Estimates from a network trained on simulations for possibly hypothetical materials

With ML-r²SCAN, we obtain for monoclinic Bi3Cu4Pd2 [#12] a free-carrier plasma energy without interband screening of 4.88 eV.
Calculations on tetragonal Si8Pt [#139] with ML-r²SCAN yield a Young's modulus E of 160 GPa.
With ML-r²SCAN, we obtain for monoclinic La6CP3F2 [#12] a free-carrier plasma energy without interband screening of 3.23 eV.
Calculations on tetragonal Cu2MgSnS4 (copper magnesium tin sulfide) [#82] with ML-r²SCAN yield a first moment of the normalized phonon density of states of 205 cm^-1.